Calculated results with some random noise added

| compound | space group | case | functional | remark | result |
|---|---|---|---|---|---|
| monoclinic indium gallium zinc oxide InGaZnO4 | P2/m | vacancy-hydrogen pair (V_{In}–H_{i}), ordered alloy | approximate HSE06 | v_In–H_i(+2) can rearrange into a lower defect; the host may rearrange around v_In–H_i(+2); the host may rearrange around v_In–H_i(+1) | transition level above valence band (+2/+1) 0.15 eV |
| indium phosphide InP | - | nitrogen-vacancy pair (N_{P}–V_{P}) | approximate HSE06 | - | transition level above valence band (+3/+1) 0.01 eV |